formula & symmetry & functional & ΔE$_{f}$ [eV per atom] \\
\hline
SrLaCu$_{4}$B$_{2}$Pd$_{4}$ & Immm, No. 71 & ML-r2SCAN meta-GGA & -0.36 \\
Ta$_{2}$SiO$_{7}$ & P2/c, No. 13 & ML-r2SCAN meta-GGA & -3.04 \\
Si16H10I2O2 & C2/c & ML-r2SCAN+rVV10 & -0.20 \\
lanthanum zirconium nickel germanide (LaZrNi$_{2}$Ge$_{2}$) & P$\bar{3}$m1, No. 164 & ML-r2SCAN meta-GGA & -0.81 \\
intermetallic LaCu$_{5}$Ga$_{7}$ & Imm2, No. 44 & ML-r2SCAN meta-GGA & -0.24 \\
magnesium nickel manganese oxide (Mg$_{4}$NiMn$_{3}$O$_{8}$) & C222, No. 21 & ML-r2SCAN+U & -2.40 \\
intermetallic La$_{3}$Y$_{3}$Sc$_{2}$Au$_{8}$ & Immm, No. 71 & ML-r2SCAN meta-GGA & -0.84 \\
intermetallic MoOs$_{2}$Ir$_{2}$ & R$\bar{3}$m, No. 166 & ML-r2SCAN meta-GGA & -0.07 \\
intermetallic Zn$_{4}$Ga$_{3}$Al$_{4}$ & Amm2, No. 38 & ML-r2SCAN meta-GGA & 0.09 \\
Er$_{3}$HfNi$_{4}$PbBi$_{3}$ & P$\bar{6}$m2, No. 187 & ML-r2SCAN meta-GGA & -0.55 \\
Tc3Sn & Pmmn & ML-r2SCAN meta-GGA & 0.07 \\
Ca3TbSi2Tc2 & Fmm2 & ML-r2SCAN meta-GGA & -0.37 \\
niobium selenide (Nb$_{2}$Se$_{5}$) & C2/m, No. 12 & ML-r2SCAN+rVV10 & -0.85 \\
intermetallic CaZn$_{5}$In$_{9}$Cu$_{6}$ & P2$_{1}$, No. 4 & ML-r2SCAN meta-GGA & -0.11 \\
HfGe$_{7}$O$_{16}$ & P2, No. 3 & ML-HSE06 hybrid DFT & -1.90 \\
C4H10Cl2NOP & Cm & ML-r2SCAN+rVV10 & -0.45 \\